Rough figures, taken from calculations and perturbed at random.

If approximate DFT-r2SCAN is used for interstitial chlorine diffusion in corundum alumina (1- charge state) (remark: In r2SCAN a form with the displaced host atom further from the guest, or the host further rearranged, lies up to 0.2 eV below the lowest compact form; The r2SCAN search in 270 sites also met a path whose top is at only about 0.8 eV), the resulting energy barrier for three-dimensional migration is about 0.94 eV.
With exchange and correlation described by approximate PBE0, the (−/2−) level relative to the valence band maximum for the titanium–germanium complex (Ti_{Al}–Ge_{Al}) in sapphire (alumina) is about 7.36 eV.
Approximate DFT-HSE06 predicts the energy to move the impurity from the Si0.25Ge0.75 interior to the germanium interior for Te in place of Ge or Si at the interface of Ge on Si0.25Ge0.75(001) (1.59×10¹⁴ per cm²) (remark: the alloy is an ordered stand-in) to be about -0.1 eV.
Entry for the Li interstitial at the interface between Si0.5Ge0.5 and the Ge(001) substrate (1.55×10¹⁴ atoms/cm²) (remark: the alloy is an ordered stand-in): approximate DFT-HSE06 partition energy ΔE_part (Si0.5Ge0.5 − Ge) = about -0.18 eV.
Property: migration barrier height along [1 0 1]; system: Ta migration by the interstitial mechanism in ZrO2 (P21/c, monoclinic, charge +5) (remark: The lowest form's or the saddle's largest moves, in the smaller cell and then in HSE06, add up to over 0.8 Å, so HSE06's value is less sure); approximate DFT-r2SCAN value: about 2.06 eV.
If you need the upper bound to the energy barrier for migration in three dimensions for interstitial antimony diffusion in orthorhombic yttrium fluoride (1- charge state) (remark: The r2SCAN search in 64 sites also met a path whose top is at only about 0.5 eV; The lowest form's or the saddle's largest moves, in the smaller cell and then in HSE06, add up to over 0.8 Å, so HSE06's value is less sure), approximate DFT-r2SCAN gives 1.6 eV.
Going by approximate DFT-r2SCAN, the energy change on moving the impurity from the main interface site to the Si site in the bulk of Si0.75Ge0.25 for the Si-on-Si0.75Ge0.25(001) heterojunction with Sn incorporated on an interfacial Ge or Si lattice site (1.66×10¹⁴ atoms/cm²) (remark: the alloy is an ordered stand-in) should be -0.01 eV.
We consider Y dissolved in Co (hcp) at 650 K, for which the approximate DFT-r2SCAN segregation energy at the most favorable site is -1.1 eV.
The entry for the nitrogen–nitrogen complex (N_{S}–N_{S}) in 2H-tungsten disulfide (#194) (remark: N_S–N_S(-1) has its parts in two layers; N_S–N_S(-2) has its parts in two layers) records the approximate DFT-r2SCAN (−/2−) level relative to the valence band maximum as 0.5 eV.
Result for Mn substituting for Ga at the InAs/GaSb(001) heterointerface (1.33×10¹⁴ atoms/cm²), approximate DFT-r2SCAN level, energy with respect to the main interfacial site when substituting for gallium in the fourth atomic layer of GaSb: -0.03 eV.
The E_seg (relative to bulk In0.5Ga0.5P) that approximate DFT-HSE06 assigns to interstitial Cu at the In0.5Al0.5P/In0.5Ga0.5P(001) interface (1.55×10¹⁴ atoms/cm²) is 0.0 eV.
The table lists the approximate HSE06 with spin–orbit coupling segregation energy E_seg from the bulk for Si0.5Ge0.5 contacted by amorphous Ti0.50(Si,Ge)0.50 with gallium substituted for germanium at site 15 of the film (adjacent to 6 Ti, 1 Ge and 1 Si, wide sample 3) as -0.48 eV.
The pairing energy (positive if bound) for Sc_{Hf}^- + Ta_{Hf}^5- -> (Sc_{Hf}-Ta_{Hf})^6- for the tantalum–scandium complex (Ta_{Hf}–Sc_{Hf}) in polar orthorhombic hafnium oxide (#29) (remark: some electrons of Sc_Hf–Ta_Hf(-6) may be the host's own; Sc_Hf–Ta_Hf(-6) may not be converged; some electrons of Ta_Hf(-5) may be the host's own; Ta_Hf(-5) may not be converged), according to approximate PBE0, is about -0.62 eV.
With exchange and correlation described by approximate DFT-HSE06, the pairing energy (positive if bound) for Ti_{Zr}^+ + V_{O}^2+ -> (Ti_{Zr}-V_{O})^3+ for the vacancy–titanium complex (V_{O}–Ti_{Zr}) in monoclinic zirconia is 0.4 eV.
Note on the cobalt–tin complex (Co_{i}–Sn_{Si}) in silicon: pairing energy (positive if bound) for neutral defects with approximate DFT-HSE06 is about -0.4 eV.
The approximate DFT-r2SCAN energy barrier for migration within the (0 0 1) plane for Zn migration by the vacancy mechanism in La2O3 (P-3m1, hexagonal, on La's site, paired with a vacancy of La, charge -4) (remark: The guest and the vacancy have formal charges of one sign, so they may repel, and be kept together only by the definition) is 1.63 eV.
Note on Bi substituting for As at the AlAs/GaAs(001) heterointerface (1.56×10¹⁴ atoms/cm²): site energy w.r.t. the main interface site (substituting for As, 1st GaAs atomic layer) with approximate DFT-r2SCAN is 0.20 eV.
Within approximate DFT-HSE06, the (2+/0) level's depth below the conduction band minimum for Ge on La's site next to Si on La's site in hexagonal La2O3 (P-3m1) comes to 2.18 eV.
